Estimates from a network trained on simulations for materials that may not exist (not calculations):

[ML-r²SCAN] Al5GeZr2 [Cmmm, orthorhombic], neutral Ge vacancy (V_{Ge}), Ge-rich: net moment change = 0.0 Bohr magnetons
[ML-r2SCAN+rVV10] C4H20MgN4Au2 [C2/c], neutral Au vacancy, Au-rich: net moment change = 0.9 Bohr magnetons
[ML-r²SCAN] BaHfF6 (barium hexafluorohafnate) [P2_1/c, monoclinic], neutral F vacancy (V_{F}), F-rich: net moment change = 1.0 Bohr magnetons
[ML-r²SCAN] AlInO4Zn [Cc, monoclinic], neutral Al vacancy (V_{Al}), Al-rich: net moment change = 1.5 Bohr magnetons
[ML-r²SCAN] CoFeSi [P-3m1, trigonal], neutral Si vacancy (V_{Si}), Si-rich: net moment change = 1.7 Bohr magnetons
[ML-r²SCAN] AlO4ScZn [R3m, rhombohedral], neutral Sc vacancy (V_{Sc}), Sc-rich: net moment change = 2.4 Bohr magnetons
[ML-r²SCAN] AuRuSb6 [C2/m, monoclinic], neutral Ru vacancy (V_{Ru}), Ru-rich: net moment change = 0.0 Bohr magnetons
[ML-r²SCAN] AlLaRu [Pnma, orthorhombic], neutral Ru vacancy (V_{Ru}), Ru-rich: net moment change = 0.0 Bohr magnetons
[ML-r²SCAN] InN3Zr4 [P6_3/mmc, hexagonal], neutral Zr vacancy (V_{Zr}), Zr-rich: net moment change = 0.0 Bohr magnetons
[ML-r²SCAN] Ca2TiO4 [Pnma], neutral Ca vacancy, Ca-rich: net moment change = 1.7 Bohr magnetons
[ML-r²SCAN] P2Pt3Sc2 [Pbam, orthorhombic], neutral P vacancy (V_{P}), P-rich: net moment change = 0.0 Bohr magnetons
[ML-r²SCAN] Ca4NiCu3 [P4/mmm], neutral Ni vacancy, Ni-rich: net moment change = 0.0 Bohr magnetons
[ML-r²SCAN] CuMgO7P2 [P2_1/c, monoclinic], neutral Mg vacancy (V_{Mg}), Mg-rich: net moment change = 1.2 Bohr magnetons
[ML-r²SCAN] LaPd [Cmcm, orthorhombic], neutral Pd vacancy (V_{Pd}), Pd-rich: net moment change = 0.0 Bohr magnetons
[ML-r²SCAN] stannite-type Ag2GeS4Zn, neutral S vacancy (V_{S}), S-rich: net moment change = 0.0 Bohr magnetons
[ML-r²SCAN] S4Sn5Te [C2/m, monoclinic], neutral S vacancy (V_{S}), S-rich: net moment change = 0.0 Bohr magnetons
[ML-r²SCAN] CsRh2Si2 [P6/mmm, hexagonal], neutral Si vacancy (V_{Si}), Si-rich: net moment change = 0.0 Bohr magnetons
[ML-r²SCAN] YZn2GeN [Cmcm], neutral Zn vacancy, Zn-rich: net moment change = 0.0 Bohr magnetons
[ML-r²SCAN] Sc2Si3 [P4/mbm, tetragonal], neutral Si vacancy (V_{Si}), Si-rich: net moment change = 0.0 Bohr magnetons
[ML-r²SCAN] GeP4SnZn2 [I-4, tetragonal], neutral P vacancy (V_{P}), P-rich: net moment change = 1.0 Bohr magnetons
[ML-r²SCAN] Hf3AlB [Pm-3m], neutral B vacancy, B-rich: net moment change = 0.0 Bohr magnetons
[ML-r²SCAN] Cu2HgO3 [Pmmn, orthorhombic], neutral Hg vacancy (V_{Hg}), Hg-rich: net moment change = 0.0 Bohr magnetons
[ML-r²SCAN] N10O5Sn6Zr4 [C2/m, monoclinic], neutral Sn vacancy (V_{Sn}), Sn-rich: net moment change = 0.0 Bohr magnetons
[ML-r²SCAN] CSTa2 [P6_3/mmc, hexagonal], neutral C vacancy (V_{C}), C-rich: net moment change = 0.0 Bohr magnetons